Machine-learning estimates, not calculations

At the ML-r²SCAN+rVV10 level, fcc Th(110) on orthorhombic SrZrO$_3$(001) (remark: this method failed a lab check: work of separation) shows a separation work of 1.61 J m-2.
At the ML-r²SCAN+rVV10 level, P42/mnm RuO2(101) on Fm-3m CsH(100) (remark: this method failed a lab check: work of separation) shows a separation work of 0.64 J m-2.
According to ML-r²SCAN+rVV10, monoclinic Ni$_3$Sn$_4$(20$\bar{1}$) on rhombohedral RbSmO$_2$(10$\bar{1}$4) (remark: this method failed a lab check: work of separation) has a separation work of 0.88 J m-2.
At the ML-r²SCAN+rVV10 level, hexagonal Hf(0001) on tetragonal Zr$_2$Si(211) shows a separation work of 3.67 J m-2.
According to ML-r²SCAN+rVV10, P-3m1 TiSe2(0001) on Pm-3m ThTe(110) has a separation work of 1.56 J m-2.
According to ML-r²SCAN+rVV10, hexagonal Ni$_3$N(0001) on fcc Pd(110) has a separation work of 3.73 J m-2.
According to ML-r²SCAN+rVV10, Pm-3m YMg(110) on P-3m1 Ta2C(01-11) has a separation work of 2.66 J m-2.
According to ML-r²SCAN+rVV10, trigonal Cs$_2$PtC$_2$(10$\bar{1}$0) on α-CdP$_2$(110) has a separation work of 0.62 J m-2.
According to ML-r²SCAN+rVV10, Zr(0001) in contact with N-terminated TaN(10$\bar{1}$2) (tungsten carbide type) (remark: this method has passed no lab check, and failed one on pairs that react) has an ideal work of separation (W$_{sep}$) of 4.4 J m-2.
At the ML-r²SCAN+rVV10 level, hexagonal Pr(0001) on trigonal Pd$_3$P$_2$S$_8$(0001) (remark: this method failed a lab check: work of separation) shows a separation work of 2.13 J m-2.
According to ML-r²SCAN+rVV10, Ir(111) on V2C(110) (ζ-Fe2N structure) (remark: this method has passed no lab check, and failed one on pairs that react) has an ideal work of separation (W$_{sep}$) of 5.31 J m-2.
According to ML-r²SCAN+rVV10, tetragonal MnGa(001) on tetragonal TiAlN$_2$(001) [rock salt (100)] has a separation work of 2.48 J m-2.
According to ML-r²SCAN+rVV10, Cmcm NiB(010) on P63/mmc Zn(0001) has a separation work of 2.11 J m-2.
According to ML-r²SCAN+rVV10, tetragonal HfO$_2$(001) on rhombohedral GaF$_3$(01$\bar{1}$2) has a separation work of 1.7 J m-2.
According to ML-r²SCAN+rVV10, cubic ZrMo$_2$(111) on SnSe(100) [Pnma] (remark: this method failed a lab check: work of separation) has a separation work of 2.97 J m-2.
At the ML-r²SCAN+rVV10 level, rock-salt NdTe(100) on cubic YSe(100) shows a separation work of 0.62 J m-2.